Estimates, from a fitted model

Each compound, then its ML-estimated elastic stiffness c_11 [GPa]
Ag0.97Au0.03 is 128
Fe5O3 is 200
Cs2Na3GdBr8 is 28.7